Surrogate-model predictions

ML-predicted r²SCAN+rVV10 gives orthorhombic Ni₃B(001) covered by D0a TaNi₃(100) a W_sep of 5.17 J m⁻².

ML-predicted r²SCAN+rVV10 gives TiSi₂(010) [Cmcm] covered by cubic Cu₃Au(110) a W_sep of 3.58 J m⁻².

ML-predicted r²SCAN+rVV10 gives cubic CaO(100) covered by cubic Pd₃Sn(110) (remark: this method failed a lab check: work of separation) a W_sep of 1.2 J m⁻².

ML-predicted r²SCAN+rVV10 predicts that cubic BP(111)B covered by orthorhombic PtF₄(110) has a W_sep of 3.75 J m⁻².

ML-predicted r²SCAN+rVV10 gives tetragonal Sr₂TiO₄(110) covered by MAX-phase Zr₂InN(101̄0) (remark: this method failed a lab check: work of separation) a W_sep of 1.09 J m⁻².

ML-predicted r²SCAN+rVV10 gives trigonal BaMg₂As₂(0001) covered by hexagonal NbN(101̄1) (remark: this method failed a lab check: work of separation) a W_sep of 2.24 J m⁻².

ML-predicted r²SCAN+rVV10 gives cubic PbTe(111) covered by rhombohedral Bi(0001) (remark: this method failed a lab check: work of separation) a W_sep of 0.43 J m⁻².

ML-predicted r²SCAN+rVV10 gives cubic GaN(110) covered by orthorhombic CaAg(010) (remark: this method failed a lab check: work of separation) a W_sep of 2.03 J m⁻².

ML-predicted r²SCAN+rVV10 gives I4/mmm Rb2HgO2(001) on R-3m NaYS2(0001) a W_sep of 0.74 J m⁻².

ML-predicted r²SCAN+rVV10 gives orthorhombic LaRh(010) covered by hexagonal Zn(0001) a W_sep of 1.76 J m⁻².

ML-predicted r²SCAN+rVV10 gives cubic MgTe₂(110) covered by cubic FeNi₃(110) (remark: this method failed a lab check: work of separation) a W_sep of 2 J m⁻².

ML-predicted r²SCAN+rVV10 gives cubic LaSn₃(111) covered by tetragonal Sn(110) a W_sep of 1.19 J m⁻².

ML-predicted r²SCAN+rVV10 predicts that trigonal AgScSe₂(101̄0) covered by orthorhombic Sc₂Se₃(001) has a W_sep of 0.47 J m⁻².

ML-predicted r²SCAN+rVV10 predicts that tetragonal ZnGeAs₂(110) covered by cubic ZrO₂(111) has a W_sep of 0.56 J m⁻².

ML-predicted r²SCAN+rVV10 gives cubic CaS(100) covered by orthorhombic Sb₂Se₃(101) a W_sep of 0.34 J m⁻².

ML-predicted r²SCAN+rVV10 predicts that cubic ScAl₃(110) covered by cubic Co₂MnGa(110) has a W_sep of 3.68 J m⁻².

ML-predicted r²SCAN+rVV10 gives rhombohedral Tl₂O(0001) covered by hexagonal SrPd₅(101̄0) (remark: this method failed a lab check: work of separation) a W_sep of 1.63 J m⁻².

ML-predicted r²SCAN+rVV10 gives C15 YRh₂(100) covered by CaCu5-type YCo₅(101̄0) a W_sep of 3.73 J m⁻².

ML-predicted r²SCAN+rVV10 gives hexagonal Ti₂GaC(0001) covered by C15 YPt₂(110) a W_sep of 4.37 J m⁻².

ML-predicted r²SCAN+rVV10 predicts that cubic ScPtSb(100) covered by orthorhombic YGe₃(010) (remark: this method failed a lab check: work of separation) has a W_sep of 2.03 J m⁻².

ML-predicted r²SCAN+rVV10 predicts that rhombohedral Ca₂PI(0001) covered by rhombohedral YOF(0001) has a W_sep of 0.11 J m⁻².

ML-predicted r²SCAN+rVV10 gives orthorhombic SrZrO₃(001) covered by cubic InP(110) a W_sep of 1.25 J m⁻².

ML-predicted r²SCAN+rVV10 predicts that monazite NdPO₄(010) covered by tetragonal NbP(101) (remark: this method failed a lab check: work of separation) has a W_sep of 0.83 J m⁻².

ML-predicted r²SCAN+rVV10 predicts that cubic Fe₃O₄(100) covered by bcc V(100) has a W_sep of 4.34 J m⁻².

ML-predicted r²SCAN+rVV10 predicts that tetragonal InGaSb₂(112) [zincblende (110)] covered by SiC(110) [F4̄3m] has a W_sep of 1.47 J m⁻².

ML-predicted r²SCAN+rVV10 predicts that hexagonal SrAgP(0001) covered by orthorhombic Ag₃PS₄(010) has a W_sep of 0.9 J m⁻².

ML-predicted r²SCAN+rVV10 gives orthorhombic V₂MoO₈(010) covered by tetragonal Nb₄N₅(100) (remark: this method failed a lab check: work of separation) a W_sep of 2.68 J m⁻².

ML-predicted r²SCAN+rVV10 gives orthorhombic Rh₂S₃(100) covered by bcc Mo(100) (remark: this method failed a lab check: work of separation) a W_sep of 3.58 J m⁻².

ML-predicted r²SCAN+rVV10 gives tetragonal Sr₃Ti₂O₇(001) covered by orthorhombic Pb₂OClF(010) a W_sep of 0.34 J m⁻².

ML-predicted r²SCAN+rVV10 gives trigonal TiSe₂(0001) covered by pyrite-type PdSb₂(111) a W_sep of 0.93 J m⁻².

ML-predicted r²SCAN+rVV10 predicts that cubic BeSe(110) covered by cubic TiW(110) [bcc (110)] (remark: this method failed a lab check: work of separation) has a W_sep of 2.02 J m⁻².

ML-predicted r²SCAN+rVV10 gives B2 YAg(100) covered by TiSi₂(111) [Fddd] a W_sep of 2.96 J m⁻².